Output of a DFT surrogate for real and hypothetical materials

formula  theory  remark  static dielectric constant ε0
Ti0.49In0.41Si0.1O1.79 glass  ML-DFT (r2SCAN)  a learned potential made the glass  19.8
Hf0.53Sn0.47O2 glass  ML-DFT (r2SCAN)  a learned potential made the glass  16.6
amorphous Nb44La32Hf24 oxide  ML-DFT (r2SCAN)  a learned potential made the glass  22.1
Al0.65Ca0.19Si0.08B0.08O1.45 glass  ML-DFT (r2SCAN)  a learned potential made the glass  8.3
Si0.88Y0.07P0.05O1.99 glass  ML-DFT (r2SCAN)  a learned potential made the glass  4.45
P0.92Al0.08O2.42 glass  ML-DFT (r2SCAN)  a learned potential made the glass  4.94
amorphous (Al₂O₃)₀.₅₈₇(BaO)₀.₄₁₃  ML-DFT (r2SCAN)  a learned potential made the glass  10.0
amorphous N61Ta39 oxynitride with 42% N  ML-DFT (r2SCAN)  a learned potential made the glass  16.0
In0.4Al0.25Sn0.24Si0.11O1.68 glass  ML-DFT (r2SCAN)  a learned potential made the glass  12.5
amorphous S24H32C26N18 at 2.510 g/cm³  ML-DFT (r2SCAN)  a learned potential made the glass  7.5
Si0.62Sr0.22Al0.16O1.7 glass  ML-DFT (r2SCAN)  a learned potential made the glass  6.60
Sc0.68Zn0.16W0.16O1.66 glass  ML-DFT (r2SCAN)  a learned potential made the glass  19.3